These calculated values have been blurred a little, so none is exact

| formula | space group | case | theory | remark | result |
|---|---|---|---|---|---|
| SiO2 | P3221 | H_i [+1], α-quartz | approximate r2SCAN | - | kinetic barrier to long-range diffusion (along [0 0 1]) 0.32 eV |
| zircon (ZrSiO4) | - | one P atom in place of a host Si atom adjacent to La at a site normally held by Zr | approximate HSE06 | - | binding energy of the pair in charge state +1 -0.07 eV |
| polar orthorhombic HfO2 | - | one La atom in place of a host Hf atom directly beside C substituting for O | approximate HSE06 | - | binding energy (positive if they attract) (C_O(+2) + La_Hf(-1) → C_O–La_Hf(+1)) 0.97 eV |
| baddeleyite (ZrO2) | - | Y_Zr-Y_Zr pair | approximate HSE06 | the host may rearrange around Y_Zr–Y_Zr(+2); the host may rearrange around Y_Zr(+1) | fixed-charge binding energy for Y_Zr(+1) + Y_Zr(+1) → Y_Zr–Y_Zr(+2) 1.02 eV |
| β-Si3N4 | - | vacancy on the N sublattice immediately neighbouring a single Al atom replacing Si | approximate HSE06 | - | ε(+2/0) − E_V 0.24 eV |
| HfZrO4 | Pc | V_Zr vacancy, an ordered alloy | approximate HSE06 | v_Zr can rearrange into a lower defect | transition level above valence band (-2/-4) 1.72 eV |
| SiC | P63mc | Pd interstitial [0], 4H | approximate r2SCAN | - | energy barrier for diffusion (excluding formation) (within the (0 0 1) plane) 0.66 eV |
| w-AlN | - | Li at a site normally held by Al and B substituting for Al side by side | approximate HSE06 | - | binding energy with the Fermi level at mid-gap -0.48 eV |